Rough figures, taken from calculations and perturbed at random

1. monoclinic HfO2, N on O's site next to Sc on Hf's site: approximate HSE06 (remark: N_O–Sc_Hf(+4) has rearranged away from the named sites; N_O–Sc_Hf(+3) has rearranged away from the named sites) ε(+4/+3) referenced to the valence band edge 1.11 eV